Estimated by a model fitted to DFT

| formula | space group | case | theory | result |
|---|---|---|---|---|
| germanium | - | Ag_Ge-O_Ge pair | ML-estimated HSE06 | fixed-charge binding energy (q = 0) 2.14 eV |
| 2H-WS2 | P63/mmc | 1NN complex of Sr substituting for W with S substituting for W | ML-estimated HSE06 | complex binding energy for total charge -2 0.92 eV |
| α-quartz SiO2 | - | nearest-neighbor pair of Si in place of one O atom and B on the Si site | estimated HSE06 | binding energy (positive if they attract) (B_Si(-1) + Si_O(+1) → B_Si–Si_O(0)) 3.21 eV |
| hexagonal La2O3 | - | complex of the Br_O substitutional defect and Mg substituting for La at nearest-neighbour separation | ML-estimated HSE06 | binding energy (positive if they attract) (Fermi level at the conduction band's bottom) 0.76 eV |
| zinc-blende ZnSe | F-43m | nearest-neighbour pair of F at a site normally held by Se and a single Hf atom replacing Zn | ML-estimated HSE06 | neutral binding energy 1.31 eV |
| bulk 2H-MoS2 | - | Cl_S-Sc_Mo complex | ML-HSE06 | binding energy when E_F lies at mid-gap 1.45 eV |
| α-Al2O3 | - | Sn on Al's site next to interstitial C | ML-predicted HSE06 | association energy for Sn_Al(+1) + C_i(+1) → Sn_Al–C_i(+2) -0.24 eV |
| bixbyite Y2O3 | - | La substituting for Y in the first coordination shell of a single Hf atom replacing Y | ML-HSE06 | binding energy of the complex formed via Hf_Y(0) + La_Y(0) → Hf_Y–La_Y(0) 0.16 eV |
| baddeleyite (ZrO2) | - | Be on Zr's site next to La on Zr's site | ML-estimated HSE06 | binding energy (positive if they attract) (Be_Zr(-2) + La_Zr(-1) → Be_Zr–La_Zr(-3)) 0.28 eV |
| tetragonal SnO | - | nearest-neighbor pair of Zn replacing a Sn atom and a Ti_Sn substitution | surrogate HSE06 | binding energy (positive if they attract) (Ti_Sn(0) + Zn_Sn(0) → Ti_Sn–Zn_Sn(0)) 0.07 eV |
| bulk hexagonal BN | - | Al_B-F_i pair | ML-estimated HSE06 | binding energy evaluated at the valence band's top 0.97 eV |
| β-Si3N4 | - | single Sr atom replacing Si as a nearest neighbour of substitutional B on the Si site | surrogate HSE06 | energy lowering upon pairing, B_Si(-1) + Sr_Si(-2) → B_Si–Sr_Si(-3) -0.58 eV |
| zinc-blende GaAs | - | O in place of one As atom next to Re in place of one Ga atom | estimated HSE06 | reaction energy gain for O_As(-1) + Re_Ga(0) → O_As–Re_Ga(-1) 0.8 eV |
| monoclinic HfO2 | P21/c | Ag atom occupying a Hf site paired with a Ti_Hf substitution | ML-predicted HSE06 | pair binding energy at total charge -4 -0.41 eV |
| β-Ga2O3 | - | complex of Sn occupying one Ga site and substitutional Cd on the Ga site at nearest-neighbour separation | surrogate HSE06 | binding energy (positive if they attract) (Cd_Ga(-1) + Sn_Ga(+1) → Cd_Ga–Sn_Ga(0)) 0.45 eV |
| 4H-SiC | - | K on C's site next to Te on C's site | surrogate HSE06 | binding energy (positive if they attract) (K_C(-3) + Te_C(+2) → K_C–Te_C(-1)) 2.32 eV |
| HfZrO4 | Pc | La on Hf's site next to interstitial K, an ordered alloy | ML-HSE06 | neutral complex dissociation energy 4.95 eV |
| c-Si | - | nearest-neighbour configuration of H at an interstitial site and Mn on the Si sublattice | ML-predicted HSE06 | binding energy (positive if they attract) (Mn_Si(0) + H_i(-1) → Mn_Si–H_i(-1)) 0.96 eV |
| hexagonal GaN | - | nearest-neighbor pair of interstitial potassium and arsenic substituting for nitrogen | surrogate HSE06 | binding energy (positive if they attract) (As_N(+1) + K_i(+1) → As_N–K_i(+2)) -0.16 eV |
| B1 MgO | - | complex of an Y_Mg substitution and an extra, interstitial Cl atom | ML-estimated HSE06 | binding energy (positive if they attract) (Fermi level at the conduction band's bottom) 0.77 eV |
| wurtzite aluminum nitride | - | vanadium interstitial paired with Mg substituting for Al | ML-HSE06 | binding energy (positive if they attract) (between neutral defects) 4.48 eV |
| CuAu-I ordered InGaAs2 | P-4m2 | nearest-neighbour pair of Ge on the In sublattice and the O-on-As substitution, an ordered alloy | surrogate HSE06 | fixed-charge binding energy for Ge_In(+1) + O_As(+1) → Ge_In–O_As(+2) -0.25 eV |
| hafnon, HfSiO4 | - | nearest-neighbour pair of substitutional Mg on the Hf site and the F-on-O substitution | ML-predicted HSE06 | binding energy (positive if they attract) (F_O(+1) + Mg_Hf(-2) → F_O–Mg_Hf(-1)) 1.37 eV |
| zinc-blende InP | - | B at a site normally held by In immediately neighbouring Sn substituting for In | ML-HSE06 | binding energy of the pair in charge state +1 -0.03 eV |